AlIn4GaSn2Bi3 [Cmmm, orthorhombic] | ML-r2SCAN+rVV10 | average linear thermal expansivity at T = 300 K 19.9 ppm/K
melt-quenched amorphous ZnAlSiSnOx (Zn:Al:Si:Sn = 67:13:12:8) | ML-r2SCAN+rVV10 (remark: a learned potential made the glass) | density 4.90 g/cm³